Q: What does ML-r2SCAN+rVV10 give for NaTaO₃(010) covered by NiAl(110) (remark: this method failed a lab check)?
A: The work of separation is 0.68 J/m².

Q: What does ML-r2SCAN meta-GGA give for ordered Sr₀.₅Ca₀.₅AgP (space group P3̄m1)?
A: The formation energy is -0.86 eV/atom.

Task: estimate the ML-r2SCAN+U result for CaV2O4 (space group P21/c).
Answer: shear modulus 92 GPa

Task: estimate the ML-r2SCAN meta-GGA result for Cs₃LaV₂O₈ (space group P3̄m1).
Answer: formation energy -2.77 eV/atom

Q: What does ML-r2SCAN meta-GGA give for CaScHf₂N₄ (space group Imma)?
A: The bulk modulus is 217 GPa.

Task: estimate the ML-r2SCAN+rVV10 result for 1L-PdSe₂ in contact with ZrSiSe.
Answer: unrelaxed work of separation 0.27 J/m²

Q: What does ML-r2SCAN meta-GGA give for amorphous Co74B18Zr8 (remark: a learned potential made the glass; the modulus is about 15% above a fully relaxed glass's)?
A: The Young's modulus is 167 GPa.

Task: estimate the ML-r2SCAN meta-GGA result for InRh₂AsP (space group I4mm).
Answer: shear modulus 33.8 GPa

Q: What does ML-r2SCAN meta-GGA give for Rb₄Na₃AgS₄O₁₆ (space group P1̄)?
A: The electron effective mass is 0.60 m_e.

Q: What does ML-r2SCAN meta-GGA give for ordered Hg₀.₂₅Zn₀.₇₅S (space group P4̄3m)?
A: The electronic permittivity by r2SCAN is 6.12.

Task: estimate the ML-r2SCAN meta-GGA result for K₂PbIn₂O₆ (space group C2/m).
Answer: electron effective mass 0.41 m_e

Task: estimate the ML-r2SCAN+rVV10 result for LaPO₄(010) covered by Zn(0001) (remark: this method failed a lab check).
Answer: work of separation 0.43 J/m²